crystal & symmetry & case & functional & ionisation energy [eV] \\
\hline
Cd3Ga2S6 & R-3m & (0001) surface plane & ML-r²SCAN & 5.66 \\